Machine-learning estimates for materials that may not exist.

AgCoCl3 [P21/m] was studied in ML-r2SCAN+U+rVV10 shifted to the HSE06 gap, where its optical anisotropy Δn (589 nm) equals 0.056.
ScSnB2Cl13 [R3m] was studied in ML-r2SCAN+rVV10 shifted to the HSE06 gap, where its optical anisotropy Δn (589 nm) equals 0.0160.
C16H14CaP2O4 [C2/c] was studied in ML-r2SCAN+rVV10 shifted to the HSE06 gap, where its optical anisotropy Δn (589 nm) equals 0.200.
NaAgIrF6 [P-31c] was studied in ML-r2SCAN shifted to the HSE06 gap, where its optical anisotropy Δn (589 nm) equals 0.205.
RbBeF3 [P212121] was studied in ML-r2SCAN shifted to the HSE06 gap, where its optical anisotropy Δn (589 nm) equals 0.0029.
Within ML-r2SCAN+rVV10 shifted to the HSE06 gap, C20H20CdBr2O8 [Cm] is found to have an optical anisotropy Δn (589 nm) of 0.27.
RbTl2LaF6 [R3] was studied in ML-r2SCAN+rVV10 shifted to the HSE06 gap, where its optical anisotropy Δn (589 nm) equals 0.0186.
Sb2MgS4 [C2/m] was studied in ML-r2SCAN shifted to the HSE06 gap+SOC, where its optical anisotropy Δn (589 nm) equals 0.52.
Within ML-r2SCAN shifted to the HSE06 gap+SOC, KBi(CrO4)2 [R32] is found to have an optical anisotropy Δn (589 nm) of 0.085.
Mn2Cr2O7 [P-1] was studied in ML-r2SCAN+U shifted to the HSE06 gap, where its optical anisotropy Δn (589 nm) equals 0.38.
Within ML-r2SCAN shifted to the HSE06 gap+SOC, Li2NpTlBiO7 [R3m] is found to have an optical anisotropy Δn (589 nm) of 0.091.
Within ML-r2SCAN+rVV10 shifted to the HSE06 gap, CsK2Rb7Cl10 [Immm] is found to have an optical anisotropy Δn (589 nm) of 0.0010.
Within ML-r2SCAN+rVV10 shifted to the HSE06 gap, SnSe (stannous selenide) [Pbcm] is found to have an optical anisotropy Δn (589 nm) of 0.83.
Within ML-r2SCAN+rVV10 shifted to the HSE06 gap, Ba6SnS7 [P63/m] is found to have an optical anisotropy Δn (589 nm) of 0.086.
Within ML-r2SCAN+rVV10 shifted to the HSE06 gap, Ag2MoO2Se2 [C2/c] is found to have an optical anisotropy Δn (589 nm) of 0.87.
Sr3Li2F8 [P2/m] was studied in ML-r2SCAN shifted to the HSE06 gap, where its optical anisotropy Δn (589 nm) equals 0.0069.
Within ML-r2SCAN shifted to the HSE06 gap, TlInW2O8 [Pnma] is found to have an optical anisotropy Δn (589 nm) of 0.038.
RbY7HgS3O9 [P21/m] was studied in ML-r2SCAN shifted to the HSE06 gap+SOC, where its optical anisotropy Δn (589 nm) equals 0.153.
C8H16F2S2Pt [C2/c] was studied in ML-r2SCAN+rVV10 shifted to the HSE06 gap, where its optical anisotropy Δn (589 nm) equals 0.155.
Within ML-r2SCAN shifted to the HSE06 gap, SrAl2Sb2O7 [R32] is found to have an optical anisotropy Δn (589 nm) of 0.124.
C11H18N4O2Cr2 [P-1] was studied in ML-r2SCAN+rVV10 shifted to the HSE06 gap, where its optical anisotropy Δn (589 nm) equals 0.172.
Ca2Mg2Bi2S [I4/mmm] was studied in ML-r2SCAN shifted to the HSE06 gap+SOC, where its optical anisotropy Δn (589 nm) equals 0.26.
Within ML-r2SCAN+U shifted to the HSE06 gap, AgPdPaO4 [Imma] is found to have an optical anisotropy Δn (589 nm) of 0.205.
KBe4(BO3)3 [P2/c] was studied in ML-r2SCAN shifted to the HSE06 gap, where its optical anisotropy Δn (589 nm) equals 0.040.
Within ML-r2SCAN+rVV10 shifted to the HSE06 gap, MnPdN4O12 [P-1] is found to have an optical anisotropy Δn (589 nm) of 0.25.
Within ML-r2SCAN shifted to the HSE06 gap, Nb3Al2Ga4Bi3O24 [P1] is found to have an optical anisotropy Δn (589 nm) of 0.128.
Se22H24N2O6 [P-1] was studied in ML-r2SCAN+rVV10 shifted to the HSE06 gap, where its optical anisotropy Δn (589 nm) equals 0.64.
Sr2LaSbO6 [Pc] was studied in ML-r2SCAN shifted to the HSE06 gap, where its optical anisotropy Δn (589 nm) equals 0.026.
Within ML-r2SCAN shifted to the HSE06 gap, ZnSiAgTe6Mo6Se9 [P21/c] is found to have an optical anisotropy Δn (589 nm) of 0.60.
NbScO4 [Cmmm] was studied in ML-r2SCAN+U shifted to the HSE06 gap, where its optical anisotropy Δn (589 nm) equals 0.201.
Zn5In2Te8 [P-31m] was studied in ML-r2SCAN+rVV10 shifted to the HSE06 gap, where its optical anisotropy Δn (589 nm) equals 0.169.
Within ML-r2SCAN+rVV10 shifted to the HSE06 gap, C16H24Cl2O8 [P-1] is found to have an optical anisotropy Δn (589 nm) of 0.29.